Estimates, from a fitted model

For each compound: ML-estimated high-frequency dielectric constant; ML-estimated formation enthalpy [eV/atom]; ML-estimated fundamental band gap [eV]; ML-estimated temperature of fusion [kelvin]; ML-estimated volume per atom V₀ [Å^3]
Lu3NdO6 is 3.83 -3.85 5.2 2600 14.27
BO0.15N0.85 is 3.39 -1.49 5.5 1600 9.20
Ga0.092Al0.64In0.13B0.138N is 4.48 -1.22 4.3 2000 10.65
Mn6GaP15 is 17.9 -0.43 0.36 1400 14.24
CaH4O3 is 2.54 -1.68 6.7 770 9.01
W2GdO7 is 3.98 -2.63 4.1 1500 14.57
Pt2Fe2O7 is 8.4 -1.09 1.3 1500 10.55
Pb0.55Sn0.45Te is 39.5 -0.34 0.07 1100 32.4
tetragonal Cd0.8Pd0.2P2 [I4122] is 11.5 -0.22 1.2 1100 20.1
Os2Gd2O7 is 7.2 -2.40 0.54 2000 12.34
Tl4AlTe6AsS4 is 10.0 -0.32 1.0 730 30.5
Zr0.23In0.02Te0.5625B0.1875N is 7.7 -0.37 1.7 1100 18.01
Nb4Nd3La3Sr6O25 is 4.34 -3.41 4.0 2300 14.81
Ta2BaO6 is 4.51 -3.24 3.7 2200 13.71
PrI3O9 is 4.08 -1.07 4.1 930 15.69
Fe0.47Cu0.53Cr2S4 is 11.4 -0.82 0.72 1500 17.31